compound	symmetry	theory	mean κ_lat at 300 K with no phonon–isotope scattering (r2SCAN phonon BTE) [W m⁻¹ K⁻¹]
Cs2MgSnSe4	No. 121	ML-r2SCAN+rVV10	1.38